Within ML-r2SCAN+rVV10 with HSE06 band edges, Pm-3m KMgF3(100) on I41/a AgTcO4(001) is found to have a VBO (KMgF3 relative to AgTcO4) of -1.60 eV.